## Ba₂Au₃V₄Ge in P4̄m2
ML-DFT-r2SCAN results
wavelength of the reflectance dip: 515 nm

## TiW₆Cr in P4/mmm
ML-DFT-r2SCAN results
wavelength of the reflectance dip: 427 nm

## Li₇Ga₂ in P3̄m1
ML-DFT-r2SCAN results
wavelength of the reflectance dip: 471 nm

## GdHf₄Fe₅ in P4/mmm
ML-DFT-r2SCAN results
wavelength of the reflectance dip: 499 nm

## ordered Ca₀.₅Ba₀.₅Ni in Cmcm
ML-DFT-r2SCAN results
wavelength of the reflectance dip: 561 nm

## La₄Pt₁₂P in I4mm
ML-DFT-r2SCAN results
wavelength of the reflectance dip: 506 nm

## SrAu₃Al₂ in P6/mmm
ML-DFT-r2SCAN results
wavelength of the reflectance dip: 482 nm

## Tl₂AgCuO₄ in I4̄
ML-r2SCAN+rVV10 results
wavelength of the reflectance dip: 521 nm